Surrogate-model predictions for real and hypothetical materials.

SnPdLa2 (#11) was studied in ML-DFT (r2SCAN), where its R(450 nm) equals 42.1 %.

Within ML-DFT (r2SCAN), Ti2Nb3Te5Ru3Pt5N2 (P3m1) is found to have a R(450 nm) of 51.2 %.

MnScLi3N2 (#65) was studied in ML-DFT (r2SCAN), where its R(450 nm) equals 29.4 %.

Within ML-DFT (r2SCAN), Mg4NbAl5Zn8Pd3 (P4mm) is found to have a R(450 nm) of 64.6 %.

Within ML-DFT (r2SCAN), CuAg4Ga2 (Cmmm) is found to have a R(450 nm) of 65.0 %.

Within ML-DFT (r2SCAN), PdAu2P2 (#12) is found to have a R(450 nm) of 44.9 %.

Within ML-DFT (r2SCAN), Sn2Bi8Mg (#12) is found to have a R(450 nm) of 73.2 %.

Within ML-DFT (r2SCAN), Sc2Zr2HfY5N4 (#123) is found to have a R(450 nm) of 38.3 %.

Within ML-DFT (r2SCAN), RuCu3Al20Y2 (#166) is found to have a R(450 nm) of 68.1 %.

Ga2NiPd6 (#69) was studied in ML-DFT (r2SCAN), where its R(450 nm) equals 54.2 %.

Au3RhY2Ge4 (#115) was studied in ML-DFT (r2SCAN), where its R(450 nm) equals 49.9 %.

Within ML-DFT (r2SCAN), GaIr4Y4 (#12) is found to have a R(450 nm) of 50.2 %.

Within ML-DFT (r2SCAN), InSi4IrPd2Pt4 (#156) is found to have a R(450 nm) of 47.6 %.

Pd9Ni3Zr8 (#69) was studied in ML-DFT (r2SCAN), where its R(450 nm) equals 47.7 %.

Within ML-DFT (r2SCAN), Mg23Ce6C (#225) is found to have a R(450 nm) of 63.1 %.

Within ML-DFT (r2SCAN), Ni2MgAg6 (C2/m) is found to have a R(450 nm) of 58.6 %.